K5PdO2I (P4/mmm, no. 123), arsenic substitutional on oxygen (As_O) by ML-r2SCAN with HSE06 band edges (remark: further charges may be stable) => (+/0) donor level above the valence band 0.67 eV
Pnma SrRuO3(100) on Pnma YCuS2(100), fit 2 by ML-r2SCAN+rVV10 with HSE06 band edges (remark: this method failed a lab check) => barrier height Φ_Bn 1.82 eV
4H-SiC–a-Ta0.9Al0.1O1.75N0.44 interface by ML-r2SCAN with hybrid band edges (remark: a learned potential made the glass; this method failed a lab check) => conduction band discontinuity (Ta0.9Al0.1O1.75N0.44 relative to 4H-SiC) -0.08 eV
Ba3CoO5 (P-3, no. 147) by ML-hybrid DFT (HSE06) => estimated band gap 2.52 eV
Ga4SnO7 (Pmn21, no. 31), rhodium substitutional on tin (Rh_Sn) by ML-r2SCAN with HSE06 band edges (remark: further charges may be stable) => (+/0) donor level above the valence band 0.93 eV
junction between In0.1875Al0.125Ga0.6875As and In0.1875Ga0.8125As0.375Sb0.625 (substrate: InP(001)) by ML-HSE06 + spin-orbit coupling (remark: this method failed a lab check) => conduction band offset of In0.1875Ga0.8125As0.375Sb0.625 with respect to In0.1875Al0.125Ga0.6875As 0.22 eV
β-Ga2O3/β-Al0.25In0.5Ga1.25O3 on β-AlIn0.5Ga0.5O3(−201) by an ML model of a dielectric-dependent hybrid + spin-orbit coupling (remark: this method failed a lab check) => valence band offset of β-Ga2O3 with respect to β-Al0.25In0.5Ga1.25O3 -0.30 eV
indium monotelluride (100)/iron trigallide (101) contact, lattice match 2 by ML-r2SCAN+rVV10 with HSE06 band edges (remark: this method failed a lab check) => barrier height Φ_Bn 0.39 eV